We used a machine-learned model to estimate what the named method would give for every value below; these are not calculations or measurements. Some random noise has been added.

We consider MgAl2O4(001) (spinel structure) coated with Ag(111), with 1.06 ML of O at the boundary (remark: this method failed a lab check: a work of adhesion's change between two substrates), for which the estimated r2SCAN+rVV10 work of separation (relaxed separated slabs minus the joined interface, per unit area, with the impurity on its preferred side) is 0.4 J/m².
Estimated r2SCAN | the Ru(0001)/γ-LiAlO2-type LiAlO2(100) interface after the addition of 1.4e15 H atoms per square centimetre (remark: not checked against measurements) | interfacial work of separation (both surfaces relaxed, impurity retained by the one that binds it more strongly) | about 0.1 J/m2
The estimated HSE06 interstitial trapping energy for the Fe_i defect held at the SV complex in germanium (remark: all defects neutral) is 3.57 eV.
With the estimated HSE06 functional, the binding energy (separated minus paired, all defects neutral) for the Ta_W substitutional defect with interstitial Ti as its nearest neighbour in WSe2 (P63/mmc) works out to about 1.6 eV.
We report the estimated HSE06 pairwise binding energy for W on the Cu sublattice and the V_O defect on neighbouring sites in Cu2O (remark: all defects neutral) as 0.9 eV.
Next is the Na(110)/Sn-ended Zr2SnC(0001) (211 MAX structure) interface with a sheet density of 9.7e14 Cl atoms per cm² (remark: not checked against measurements), where estimated r2SCAN puts the relaxed work of separation (impurity left on the energetically preferred surface) at about 1.2 J/m².
Checked the estimated r2SCAN bulk-to-interface transfer energy (dopant energy at the best interface site minus that in the semiconductor) for the P-on-Si substitution at the buried interface of Cd-covered Si(001) (remark: an idealized interface) and got -0.59 eV.
The estimated r2SCAN prediction for the segregation energy per dopant atom of an interface between ErSi and Ge(110) containing the Sb-on-Ge substitution (remark: an idealized interface) is about -1.36 eV.
For a single O vacancy in the first coordination shell of the vanadium interstitial in wurtzite BeO (remark: all defects neutral), the defect-defect binding energy at the estimated HSE06 level of theory is 2.5 eV.
Checked the estimated r2SCAN interfacial work of separation (both surfaces relaxed, impurity retained by the one that binds it more strongly) for Sb(0001) on TaN-ended TaN(11-21) (ε-TaN structure) with C at 2.00 monolayer coverage where the two meet (remark: not checked against measurements) and got 0.0 J/m2.
If estimated HSE06 is used for the Sc interstitial added to a single BV defect in silicon, the resulting interstitial binding energy (relative to the existing neutral cluster and a distant neutral interstitial, positive if bound) is about 4.13 eV.
The relaxed work of separation (impurity left on the energetically preferred surface) obtained with estimated r2SCAN+rVV10 for the Ir(111)/B-type pentoxide-type Nb2O5(110) junction incorporating 9.5 Cl atoms per square nanometre (remark: this method failed a lab check: a work of adhesion's change between two substrates) is about 0.46 J/m².
When Fe(110) on NiGe(011) (MnP structure) with 4.7e14 atoms/cm² of N where the two meet (remark: not checked against measurements) is treated with estimated r2SCAN, the film-substrate work of separation (including relaxation, with the impurity remaining on the surface where it is more stable) is 2.5 J/m2.
